Predictions of a model fitted to DFT for materials that may not exist (not simulated directly)

orthorhombic LaGa3O6 (No. 61) was studied in ML-DFT-r2SCAN, where its mean linear thermal expansion at 300 K equals 6.9 ppm/K. Within ML-r2SCAN, quasi-harmonic to first order, Mg3NbN4 (R-3m) is found to have a mean linear thermal expansion at 300 K by r2SCAN of 11.0 10⁻⁶/K. Within ML-r2SCAN, quasi-harmonic to first order, Ca8Y7Sc8GaSe32 (Cm) is found to have a mean linear thermal expansion at 300 K by r2SCAN of 11.3 10⁻⁶/K. Within ML-r2SCAN, quasi-harmonic to first order, orthorhombic Sr10Si3C2 (No. 31) is found to have a mean linear thermal expansion at 300 K by r2SCAN of 14.0 10⁻⁶/K. Within ML-r2SCAN, quasi-harmonic to first order, tetragonal SrCaTi4O10 (No. 121) is found to have a mean linear thermal expansion at 300 K by r2SCAN of 9.2 10⁻⁶/K. Within ML-DFT-r2SCAN, LaPd2Al (P63/mmc) is found to have a mean linear thermal expansion at 300 K of 11.8 ppm/K. Within ML-DFT-r2SCAN, PdTe (Cmcm) is found to have a mean linear thermal expansion at 300 K of 14.9 ppm/K. Within ML-r2SCAN, quasi-harmonic to first order, trigonal Ti3Mn6Ga2Pd (No. 156) is found to have a mean linear thermal expansion at 300 K by r2SCAN of 13.2 10⁻⁶/K.